Task: estimate the ML-HSE06 result for Li2ZnSnS4 [Pmn21].
Answer: reflectivity below the band gap 0.13

Q: What does ML-r2SCAN give for Co₃Ag₅GeSe₁₅ [Cm]?
A: The energy of zero-point lattice vibrations is 27 meV/atom.